Properties predicted by machine learning for materials that may not exist (not first-principles results):

LaNi₃Ir₁₂Ru₃ (space group P2/m, monoclinic), (210) surface plane by ML-r²SCAN -> surface energy 2.34 J/m2
Zr₂CdIn₆Cu₅ (space group Fd3̄m, cubic), (100) surface plane by ML-r²SCAN -> surface energy 1.05 J/m2
AlNbMoO₆ (space group P2₁, monoclinic), (102̄) surface plane by ML-r2SCAN+rVV10 -> surface energy 1.47 J/m2
AgMgVO4 (space group Pnma), (102) surface by ML-r²SCAN -> surface energy 0.81 J/m2
LiIn2Te4 (space group R-3m), (0001) surface by ML-r2SCAN+rVV10 -> surface energy 0.15 J/m2
ScB6Ge4 (space group P-6m2), (21-31) surface by ML-r²SCAN -> surface energy 1.24 J/m2
Li2PdAl3 (space group R-3m), (10-17) surface by ML-r²SCAN -> surface energy 1.12 J/m2
Pt₂Te (space group P3̄m1, trigonal), (101̄0) surface plane by ML-r2SCAN+rVV10 -> surface energy 0.92 J/m2
calcium difluoride (space group P6₃/m, hexagonal), (101̄0) surface plane by ML-r²SCAN -> surface energy 0.64 J/m2
B₇AsP₆ (space group P3m1, trigonal), (112̄1) surface plane by ML-r²SCAN -> surface energy 2.01 J/m2
SiInGe (space group P4/nmm, tetragonal), (001) surface plane by ML-r²SCAN -> surface energy 0.47 J/m2
TaCrGe (space group Pnma, orthorhombic), (112) surface plane by ML-r²SCAN -> surface energy 1.90 J/m2
ScTi₂As₂W (space group P1̄, triclinic), (1̄11) surface plane by ML-r²SCAN -> surface energy 1.64 J/m2
Ba₂CaPt₄Bi₃ (space group P4̄m2, tetragonal), (113) surface plane by ML-r2SCAN+rVV10 -> surface energy 0.78 J/m2
Cs₅SrTiYSe₈ (space group P2₁2₁2, orthorhombic), (001) surface plane by ML-r2SCAN+rVV10 -> surface energy 0.26 J/m2
Ba₃In₃Sn (space group C2/m, monoclinic), (001) surface plane by ML-r²SCAN -> surface energy 0.44 J/m2